{"formula": "AgU2Se5 (silver uranium selenide)", "sg": "C2/c, no. 15", "xc": "ML-r2SCAN meta-GGA", "elastic stiffness constant C33 [GPa]": 92}
{"formula": "K2Y4Ag4S9 (potassium yttrium silver sulfide)", "sg": "C2/m, no. 12", "case": "(100) facet", "xc": "ML-r2SCAN meta-GGA", "predicted E_gap at the surface [eV]": 1.8}